Values estimated by a neural network for known or invented materials (not simulated directly)

crystal, symmetry, method, saturation magnetisation μ_0M_s [T]
As2Cr, P1, ML-DFT (r2SCAN), 0.004
Zr9Pt4Fe, P6_3/mmc, ML-DFT (r2SCAN), 0.027
Ni3FeIr2, P-6m2, ML-DFT (r2SCAN), 0.919
Gd3IrTe2, I4/mmm, ML-r2SCAN+rVV10, 0.004
Cr5S6Se2, C2/m, ML-DFT (r2SCAN), 0.641
Cu2FeInO5, P-1, ML-r2SCAN+U, 0.000
KBaNp2S7, P4/mmm, ML-DFT (r2SCAN), 0.172
K5Li5ZnMn4Se10, Cm, ML-r2SCAN+rVV10, 0.000